# Values estimated by a neural network for possibly hypothetical materials (not first-principles results)

Y5In5Sn [P-6m2] by ML-r²SCAN => imaginary part of the interband dielectric function at 3 eV 13
SrNi5Si7 [Imm2] by ML-r²SCAN => imaginary part of the interband dielectric function at 3 eV 17
ZrTi2TaN4 [P2/m] by ML-r²SCAN => imaginary part of the interband dielectric function at 3 eV 1.9
La3ZrIn12 [P4/mmm] by ML-r²SCAN => imaginary part of the interband dielectric function at 3 eV 9
Zn3Ni2In7 [Cmmm] by ML-r²SCAN => imaginary part of the interband dielectric function at 3 eV 12
BaSr2Mg2InAg3Rh4 [P4/mbm] by ML-r²SCAN => imaginary part of the interband dielectric function at 3 eV 9
SrCaAl2Rh [Immm] by ML-r²SCAN => imaginary part of the interband dielectric function at 3 eV 8
Ce2Ir3Ge5 [Ibam] by ML-r²SCAN => imaginary part of the interband dielectric function at 3 eV 14
YAg2ZnGa [I-4m2] by ML-r²SCAN => imaginary part of the interband dielectric function at 3 eV 9
Li2Ca [Fd-3m] by ML-r²SCAN => imaginary part of the interband dielectric function at 3 eV 0.9
Mn8In3Cu4Hg3 [I4/m] by ML-r²SCAN => imaginary part of the interband dielectric function at 3 eV 13
OTl [P63/mmc] by ML-r²SCAN => imaginary part of the interband dielectric function at 3 eV 3.5